(011)-oriented BiCoC₂O₆ surface (P1̄, triclinic), from the bulk band edges | ML-r2SCAN+U | ionization potential 6.40 eV
FeMgAgF₆ (P3̄1c, trigonal) | ML-r2SCAN+U and HSE06 | static dielectric constant 6.27
PtSr₂S₃ (Immm, orthorhombic) | ML-HSE06 + SOC | hole mass 1.14 m_e
a-SiO₂/Co₃Fe interface | ML-r2SCAN (remark: a learned potential made the glass; this method failed a lab check) | effective work function 4.21 eV